# Learned estimates of DFT results (not calculations)

[ML-r2SCAN] Mg₂₁.₃Al₁₁.₅P₈.₂O₅₉ glass (remark: a learned potential made the glass): form. energy = -2.9 eV atom⁻¹
[an ML model of a dielectric-dependent hybrid + SOC] β-AlGaO₃/β-Ga₂O₃ grown on β-Al₀.₅Ga₁.₅O₃(010) (remark: this method failed a lab check): conduction band offset (second layer relative to the first layer) = -1.1 eV
[ML-r²SCAN+rVV10 with HSE06 band edges] 1L InSe in contact with In(101) (remark: this method failed a lab check): Schottky barrier to the conduction band = 0.1 eV
[ML-r²SCAN+rVV10] YICl₂ in C2/m, no. 12, T = 300 K: lattice thermal conductivity without isotope scattering = 1.1 W/m-K